Estimates, from a fitted model

For each compound: ML-estimated atomic volume [Å³]; ML-estimated Vickers hardness H_V [GPa]; ML-estimated thermal conductivity k [W/m·K]
GdH4C4O6.95S0.05 = 10.35, 2.46, 2.00
Sr2Yb6Sn6O23 = 12.66, 12.7, 2.82
ErB3Pt = 11.60, 14.8, 20.9
cubic SiMnRh (F-43m, no. 216) = 14.03, 7.3, 11.4
Sr2MnGa2O7 = 14.24, 6.7, 2.37
HoFe3B4O12 = 9.83, 10.0, 6.1
Ag2GaKSe3 (P-1) = 25.9, 1.22, 0.365
Fe3P2H14O15F3 = 9.20, 2.95, 2.51